Approximate values from a learned model for known or invented materials:

According to ML-r2SCAN, the crystalline NbC–a-HfSiO$_{4}$ interface, with 7 O/nm² at the interface (remark: a learned potential made the glass) has a unrelaxed work of separation of 1.46 J/m².
At the ML-r2SCAN level, the MgNb–a-HfO$_{2}$ interface (remark: a learned potential made the glass) shows a unrelaxed work of separation of 1.93 J/m².
At the ML-r2SCAN level, crystalline PtZr on amorphous Al2O3 (remark: a learned potential made the glass) shows a unrelaxed work of separation of 3.40 J/m².
According to ML-r2SCAN, the AuLa–a-HfO$_{2}$ interface (remark: a learned potential made the glass) has a unrelaxed work of separation of 2.73 J/m².